ML-HSE predicts that the triclinic RuMn$_3$U$_3$NpS$_{16}$ (100) surface (space group P-1, triclinic) (from the bulk band edges) has an ionization energy of 6.16 eV.
ML-r2SCAN+rVV10 with HSE06 band edges gives HoTl(110) on Bi$_2$O$_2$Se(103) (remark: this method failed a lab check; 4f levels left out) a barrier height Φ$_{Bn}$ of -0.58 eV.
ML-r2SCAN+rVV10 predicts that amorphous Hf62Zr23Si15 oxynitride with 28% N (remark: a learned potential made the glass) has a formation energy per atom of -3.00 eV atom⁻¹.
ML-r²SCAN gives YZn8Ga2 (space group Cc) an estimated bandgap of 0.00 eV.
ML-r2SCAN, without spin-orbit coupling, over all directions gives B3AlN4 (space group Cmc21) a CBM effective mass of 0.52 m₀.
ML-r2SCAN+rVV10 with HSE06 band edges gives $\mathrm{V_{O}}$ in monoclinic C$_{12}$H$_6$O$_2$S$_2$ (space group P2$_1$/c, monoclinic) (remark: further charges may be stable) a trap level E$_t$ − E$_v$ (+/0) of 0.30 eV.
ML-r2SCAN with hybrid band edges predicts that the a-Ti$_{0.7}$Zr$_{0.3}$O$_2$/InSb heterojunction (remark: a learned potential made the glass; this method failed a lab check) has a conduction band step from InSb to Ti$_{0.7}$Zr$_{0.3}$O$_2$ of 1.89 eV.
ML-r2SCAN+rVV10 predicts that the N–In antisite pair in hexagonal InN (space group P6$_3$mc, hexagonal) (charge: 0) has a formation energy of a close antisite pair of 8.16 eV.
ML-r²SCAN predicts that triclinic ZrLa$_2$O$_5$ (space group P1, triclinic) (remark: without LO-TO splitting) has a highest optical phonon frequency at Γ of 680 cm-1.
ML-r²SCAN gives Hf2Pd4Au3 (space group Cmm2) an estimated bandgap of 0.00 eV.
ML-r2SCAN+U predicts that orthorhombic CoBiBa$_2$O$_5$ (space group Pma2, orthorhombic) has a bulk modulus of 58 GPa.
ML-r²SCAN predicts that neutral $\mathrm{V_{In}}$ in cubic In$_3$TeSn$_3$ (space group I-43m, cubic) (In-rich limit) has a defect formation enthalpy ΔH$_f$ of 0.47 eV.
ML-r2SCAN with hybrid band edges predicts that the a-Ta$_{0.9}$Ga$_{0.1}$O$_{2.4}$/4H-SiC heterojunction (remark: a learned potential made the glass; this method failed a lab check) has a conduction band step from 4H-SiC to Ta$_{0.9}$Ga$_{0.1}$O$_{2.4}$ of 0.37 eV.
ML-r²SCAN predicts that SiO$_2$/HfO$_2$ (amorphous, oxide dipole layer with Dy/Ta = 75/25) (remark: a learned potential made the glass; this method failed a lab check; the HfO2 is largely crystalline) has a threshold voltage shift ΔV$_{th}$ of -0.268 V.
ML-r2SCAN+D3 gives a-Sb$_{42}$Te$_{58}$ (remark: a learned potential made the glass) an estimated bandgap energy with band tails omitted of 0.94 eV.
ML-r2SCAN+U predicts that rhombohedral V$_4$Ta$_2$O$_9$ (space group R-3c, rhombohedral) (remark: without LO-TO splitting) has a highest optical phonon frequency at Γ of 725 cm-1.